Q: What does ML-r2SCAN+rVV10 with HSE06 band edges give for a MgAl$_{2}$Se$_{4}$(0001)/ZnSe(110) junction?
A: The valence offset (film less substrate) is 0.79 eV.

Q: What does ML-r2SCAN+rVV10 with HSE06 band edges give for a BaTiF$_{6}$(01$\bar{1}$2)/AlInAs$_{2}$(001) [zincblende (100)] junction?
A: The valence offset (film less substrate) is -5.99 eV.

Task: estimate the ML-r2SCAN+rVV10 with HSE06 band edges result for P6322 CaTa4O11(10-12) on P-4m2 InGaAs2(100) [zincblende (110)].
Answer: valence offset (film less substrate) -3.26 eV

Task: estimate the ML-r2SCAN+rVV10 with HSE06 band edges result for a HoN(100)/Ba$_{3}$W$_{2}$O$_{9}$(11$\bar{2}$3) junction (remark: 4f levels left out).
Answer: valence offset (film less substrate) 3.72 eV

Q: What does ML-r2SCAN+rVV10 with HSE06 band edges give for a Sm$_{2}$O$_{2}$S(01$\bar{1}$1)/Cs$_{2}$ZrCl$_{6}$(111) junction (remark: 4f levels left out)?
A: The valence offset (film less substrate) is 2.58 eV.

Task: estimate the ML-r2SCAN+rVV10 with HSE06 band edges result for a hexagonal BN(0001)/RbTmS$_{2}$(0001) junction (remark: 4f levels left out).
Answer: valence offset (film less substrate) -4.59 eV

Q: What does ML-r2SCAN+rVV10 with HSE06 band edges give for a KCuO$_{2}$(010)/cubic CdS(110) junction?
A: The valence offset (film less substrate) is 1.00 eV.

Q: What does ML-r2SCAN+rVV10 with HSE06 band edges give for Fm-3m Rb2PtCl6(100) on Ibam SiS2(010)?
A: The valence offset (film less substrate) is 0.40 eV.

Q: What does ML-r2SCAN+rVV10 with HSE06 band edges give for a CaS(100)/CuInO$_{2}$(01$\bar{1}$2) junction?
A: The valence offset (film less substrate) is -0.40 eV.

Task: estimate the ML-r2SCAN+rVV10 with HSE06 band edges result for a SrHfO$_{3}$(010)/InSe(0001) [P$\bar{6}$m2] junction.
Answer: valence offset (film less substrate) -0.91 eV

Q: What does ML-r2SCAN+rVV10 with HSE06 band edges give for Fm-3m SrF2(110) on F-43m BN(110)?
A: The valence offset (film less substrate) is -3.40 eV.

Q: What does ML-r2SCAN+rVV10 with HSE06 band edges give for F-43m ZnS(110) on R-3m LiRhO2(0001)?
A: The valence offset (film less substrate) is -2.15 eV.

Q: What does ML-r2SCAN+rVV10 with HSE06 band edges give for a CuAlSe$_{2}$(101)/Ca$_{4}$Bi$_{2}$O(001) junction, lattice match 2?
A: The valence offset (film less substrate) is -1.60 eV.

Task: estimate the ML-r2SCAN+rVV10 with HSE06 band edges result for a GeAsSe(001)/hexagonal CdS(10$\bar{1}$0) junction.
Answer: valence offset (film less substrate) 0.13 eV

Task: estimate the ML-r2SCAN+rVV10 with HSE06 band edges result for a CaPtF$_{6}$(01$\bar{1}$2)/BP(111)B junction.
Answer: valence offset (film less substrate) -2.82 eV

Q: What does ML-r2SCAN+rVV10 with HSE06 band edges give for a ZnSnAs$_{2}$(100)/orthorhombic BaTiO$_{3}$(100) junction?
A: The valence offset (film less substrate) is 2.86 eV.

Q: What does ML-r2SCAN+rVV10 with HSE06 band edges give for an AgCoO$_{2}$(0001)/LaBO$_{3}$(100) junction?
A: The valence offset (film less substrate) is 2.50 eV.

Q: What does ML-r2SCAN+rVV10 with HSE06 band edges give for a PbBrF(001)/BP(111)A junction, lattice match 3?
A: The valence offset (film less substrate) is -1.82 eV.

Q: What does ML-r2SCAN+rVV10 with HSE06 band edges give for Fm-3m PbSe(100) on P21/c HfO2(10-1)?
A: The valence offset (film less substrate) is 2.84 eV.

Task: estimate the ML-r2SCAN+rVV10 with HSE06 band edges result for a Li$_{2}$S(111)/CdGeAs$_{2}$(100) junction.
Answer: valence offset (film less substrate) -1.69 eV

Q: What does ML-r2SCAN+rVV10 with HSE06 band edges give for Ibam Ba2ZnBi2(110) on Pbam PbZrO3(001)?
A: The valence offset (film less substrate) is 3.46 eV.

Q: What does ML-r2SCAN+rVV10 with HSE06 band edges give for a MgV$_{2}$O$_{6}$(201)/BaAl$_{2}$O$_{4}$(0001) junction?
A: The valence offset (film less substrate) is -1.01 eV.

Task: estimate the ML-r2SCAN+rVV10 with HSE06 band edges result for a NaCl(100)/AlNbO$_{4}$(001) junction.
Answer: valence offset (film less substrate) 0.40 eV

Task: estimate the ML-r2SCAN+rVV10 with HSE06 band edges result for a Ca$_{2}$Si(001)/YF$_{3}$(101) junction.
Answer: valence offset (film less substrate) 7.04 eV